# Properties predicted by machine learning for materials that may not exist (not simulated directly)

formula  symmetry  system  theory  remark  result
TiNb8Ta3  P3m1  -  ML-r2SCAN meta-GGA  -  ω_p 4.61 eV
(10-1)-oriented monoclinic AuCo3O6 surface  P2/m  from the bulk band edges  ML-r2SCAN meta-GGA  -  ionization potential (IP) 6.35 eV
a-ZrO2/crystalline V3Zr interface  -  -  ML-r2SCAN meta-GGA  a learned potential made the glass  unrelaxed W_sep 4.31 J/m2
RuAl (110)/corundum-structured Al2O3 (01−12) interface  -  -  ML-r2SCAN+rVV10  this method failed a lab check  work of separation 1.48 J/m2
junction between Ga0.875Al0.125As and Ge0.34375Si0.65625 on a (001) Si0.835Ge0.165 substrate  -  -  ML-HSE06 with spin–orbit coupling  this method failed a lab check  conduction-band edge of Si0.65625Ge0.34375 above that of Al0.125Ga0.875As -0.27 eV
orthorhombic LiSi2N3  Cmc2_1  Ho replacing Li  ML-DD-RSH-CAM  further charges may be stable; 4f levels left out  transition level ε(0/+1) measured from the VBM 5.64 eV
rhombohedral YTiAs3O12  R-3  -  ML-r2SCAN+U+rVV10  -  shear modulus G 25.6 GPa
(151)-oriented orthorhombic Ni3Ir2 surface  Cmcm  -  ML-r2SCAN meta-GGA  -  surface energy per unit area 2.32 J/m2
junction between PbHf0.75Zr0.25O3 and CaSn0.5Hf0.5O3 on a (001) SrTiO3 substrate  -  -  an ML model of a dielectric-dependent hybrid with spin–orbit coupling  this method failed a lab check  conduction-band edge of CaHf0.5Sn0.5O3 above that of PbZr0.25Hf0.75O3 2.41 eV
monoclinic Co6AsO9  P2_1/c  -  ML-r2SCAN+U  -  E_form -1.30 eV/atom
monoclinic ZnHf2As  P2_1/m  -  ML-r2SCAN meta-GGA  -  E_form -0.70 eV/atom
tetragonal ZrSc3O  P4/mmm  Zr–Sc exchange defect, charge: 0  ML-r2SCAN meta-GGA  -  close anti-site pair energy 0.17 eV
(110)-oriented kesterite SnZnCuAgSe4 surface  -  -  ML-r2SCAN+rVV10  -  surface energy per unit area 0.58 J/m2
Rb3GeTe3  C2/c  (11-1) surface  ML-r2SCAN+rVV10  -  ionization potential (IP) 3.71 eV
amorphous germanium-silicon-arsenic-sulfur (23 at.% Ge, 19 at.% Si, 27 at.% As and 31 at.% S)  -  -  ML-r2SCAN+rVV10  a learned potential made the glass  elastic modulus 33.2 GPa
orthorhombic IrSmSe3  Pnma  Sm vacancy  ML-HSE06 hybrid DFT  further charges may be stable; 4f levels left out  transition level ε(0/+1) measured from the VBM 0.16 eV
Pb2Hf3O8  C2/m  -  ML-r2SCAN and r2SCAN+rVV10  -  ε_s 24.1
trigonal Sc2SbS5  P-3m1  -  ML-r2SCAN+rVV10  -  ω_p 1.80 eV
molybdenum-tantalum-boron-carbon metallic glass (83 at.% Mo, 3 at.% Ta, 11 at.% B and 3 at.% C)  -  -  ML-r2SCAN meta-GGA  a learned potential made the glass; the modulus is about 15% above a fully relaxed glass's  elastic modulus 191 GPa
a-Si0.7Ta0.3O2.15/AlGaAs2  -  -  ML-r2SCAN with hybrid band edges  a learned potential made the glass; this method failed a lab check  electron tunneling barrier 1.25 eV
(010)-oriented triclinic Pd3Sr8 surface  P-1  -  ML-r2SCAN meta-GGA  -  surface energy per unit area 0.42 J/m2
monoclinic Cu14BaO8  C2/c  -  ML-r2SCAN+U and HSE06  -  optical dielectric constant 5.39
BeS (110) [F-43m] on top of HfSe2 (0001) [P-3m1]  -  -  ML-r2SCAN+rVV10 with HSE06 band edges  -  valence-band edge of BeS above that of HfSe2 -1.24 eV
rhombohedral HgNb4AsS11  R-3m  -  ML-r2SCAN+rVV10  -  E_form -0.86 eV/atom